Surrogate-model predictions

Q: What does surrogate HSE06 give for Si on N's site next to Ta on B's site in h-BN (remark: shallow levels aren't counted)?
A: The (+1/0) level measured from the valence band maximum is 3.73 eV.

Q: What does estimated HSE06 give for the Au_Si-O_Si pair in silicon (remark: shallow levels aren't counted)?
A: The +1/0 ionization level above the VBM is 0.52 eV.

Q: What does ML-estimated HSE06 give for Mg on Ge's site next to Sb on Si's site in SiGe, ordered as zinc blende (the real alloy is random)?
A: The complex binding energy with E_F at the conduction band's bottom is 1.07 eV.

Q: What does surrogate HSE06 give for a single Na interstitial paired with the P_O substitutional defect at nearest-neighbour distance in quartz (SiO2) (space group P3221) (remark: shallow levels aren't counted)?
A: The E(+2/+1) − E_VBM is 1.65 eV.

Task: estimate the ML-HSE06 result for a complex of Na on the In site and O in place of one P atom in zinc-blende InP.
Answer: energy gain upon Na_In(-2) + O_P(+1) → Na_In–O_P(-1) 1.66 eV

Q: What does estimated HSE06 give for a nearest-neighbor pair of a nickel atom at an interstitial site and an extra, interstitial nickel atom in fluorite CaF2?
A: The complex binding energy for total charge -1 is 0.61 eV.

Task: estimate the ML-estimated HSE06 result for silver at an aluminum site next to a vacancy on the aluminum site in wurtzite AlN (remark: shallow levels aren't counted).
Answer: transition level for -3/-4 relative to the VBM 3.19 eV

Q: What does estimated HSE06 give for the P-on-O substitution with substitutional Ga on the Al site as its nearest neighbour in α-Al2O3?
A: The fixed-charge binding energy for Ga_Al(0) + P_O(+5) → Ga_Al–P_O(+5) is 0.56 eV.

Q: What does ML-estimated HSE06 give for the Ag_Ga-Hf_Ga complex in wurtzite GaN (space group P63mc)?
A: The binding energy (positive if they attract) (Ag_Ga(0) + Hf_Ga(+1) → Ag_Ga–Hf_Ga(+1)) is 0.2 eV.

Task: estimate the surrogate r2SCAN result for Ag migration by the vacancy mechanism in C (space group Fd-3m) (diamond-cubic, on C's site, paired with a vacancy of C, charge +2).
Answer: migration barrier 7.96 eV

Task: estimate the estimated HSE06 result for a complex of Ge on the Si sublattice and the Ni_i defect at nearest-neighbour separation in 3C-SiC (remark: shallow levels aren't counted).
Answer: transition level for +2/+1 relative to the VBM 0.11 eV

Task: estimate the ML-estimated HSE06 result for a complex of a C atom occupying an O site and a Be interstitial in hexagonal La2O3.
Answer: binding energy (positive if they attract) (between neutral defects) 3.14 eV

Task: estimate the ML-estimated HSE06 result for the first-neighbour pair formed by Te at a site normally held by O and substitutional Y on the Hf site in monoclinic HfO2 (space group P21/c).
Answer: binding energy for Te_O(-2) + Y_Hf(-1) → Te_O–Y_Hf(-3) 0.16 eV

Task: estimate the ML-estimated HSE06 result for a single H interstitial as a nearest neighbour of one Sb atom in place of a host Ga atom in crystalline InGaZnO4, with Ga and Zn ordered in rows (remark: shallow levels aren't counted).
Answer: ε(+3/+1) referenced to the valence band edge 2.83 eV

Q: What does ML-r2SCAN give for Si_i(0) in Ge (space group Fd-3m) (diamond-cubic)?
A: The energy barrier for diffusion (excluding formation) is 0.56 eV.

Task: estimate the surrogate HSE06 result for C on In's site next to S on O's site in bixbyite In2O3 (remark: shallow levels aren't counted).
Answer: +3/+1 level, VBM-referenced 1.49 eV

Q: What does estimated HSE06 give for a C_i interstitial beside Zr on the Sn site in alpha-SnO (space group P4/nmm) (remark: shallow levels aren't counted)?
A: The transition level for +2/0 relative to the VBM is 0.43 eV.

Task: estimate the surrogate HSE06 result for the first-neighbour pair formed by the Mn_Cu substitutional defect and the Y_Cu substitutional defect in cuprite Cu2O (remark: shallow levels aren't counted).
Answer: energy of the +3/+2 transition above the valence band top 0.38 eV

Task: estimate the ML-predicted HSE06 result for substitutional Nb on the Si site with Ti occupying one Si site as its nearest neighbour in β-Si3N4.
Answer: binding energy (positive if they attract) (Fermi level at mid-gap) 0.32 eV

Task: estimate the ML-estimated HSE06 result for Y in place of one Zr atom beside substitutional W on the Zr sublattice in m-ZrO2 (remark: shallow levels aren't counted).
Answer: charge transition level (0/-1) below the conduction band minimum 1.47 eV

Q: What does ML-HSE06 give for a single Fe atom replacing Hf in the first coordination shell of substitutional La on the Zr site in Hf0.5Zr0.5O2 in hafnia's polar orthorhombic form, with Hf and Zr in alternate (001) planes (remark: shallow levels aren't counted)?
A: The transition level for 0/-1 relative to the VBM is 0.97 eV.

Task: estimate the ML-HSE06 result for Cl substituting for O next to Ti at a site normally held by Mg in rock-salt MgO.
Answer: binding energy (positive if they attract) (Fermi level at the conduction band's bottom) 0.62 eV

Q: What does ML-predicted HSE06 give for tin on the tungsten site next to a Ta_W substitution in bulk 2H-WSe2?
A: The fixed-charge binding energy for Sn_W(-2) + Ta_W(-1) → Sn_W–Ta_W(-3) is -0.91 eV.

Q: What does ML-predicted r2SCAN give for vacancy-mediated Se_O (V_O partner), q = +2 in β-Ga2O3?
A: The long-range migration barrier is 2.38 eV.

Q: What does estimated r2SCAN give for the +3 state of Br_i in Sc2O3 (space group Ia-3) (bixbyite)?
A: The migration barrier is 1.78 eV.

Task: estimate the surrogate HSE06 result for a nearest-neighbor pair of an extra, interstitial N atom and a Sr_B substitution in zinc-blende BAs (remark: shallow levels aren't counted).
Answer: ε(0/-1) − E_V 1.18 eV

Task: estimate the surrogate HSE06 result for the C_Y-F_O complex in cubic Y2O3 (space group Ia-3) (remark: shallow levels aren't counted).
Answer: +3/+2 thermodynamic level (from VBM) 0.42 eV